Approximate values from a learned model for materials that may not exist (not first-principles results)

[ML-r2SCAN+rVV10] orthorhombic GeSe(100) on an antifluorite Na2O(111) substrate, fit 3 (remark: this method failed a lab check): work of separation (WoS) = 0.34 J/m²
[ML-r2SCAN+rVV10] orthorhombic BaTiO3(010) on a tetragonal BaTiO3(100) substrate (remark: this method failed a lab check): work of separation (WoS) = 1.66 J/m²